ML-r2SCAN gives Ti4NiAlN2 (space group P-6m2) a reflectance (650 nm) of 50 %.

ML-r2SCAN predicts that HfCoC (space group Pnma) has a reflectance (650 nm) of 52 %.

ML-r2SCAN predicts that SnCu2Ir (space group P4/mmm) has a reflectance (650 nm) of 54 %.

ML-r2SCAN+rVV10 gives B$_{2}$NiSeS$_{4}$ (space group P4/mmm) a reflectance (650 nm) of 35 %.

ML-r2SCAN predicts that Mg$_{5}$Al (space group P$\bar{1}$) has a reflectance (650 nm) of 90 %.

ML-r2SCAN predicts that Ir$_{2}$Si (space group Pnma) has a reflectance (650 nm) of 55 %.

ML-r2SCAN predicts that ZrGe$_{3}$P$_{4}$ (space group Pmn2$_{1}$) has a reflectance (650 nm) of 43 %.

ML-r2SCAN+rVV10 predicts that AuInTe (space group C2/m) has a reflectance (650 nm) of 52 %.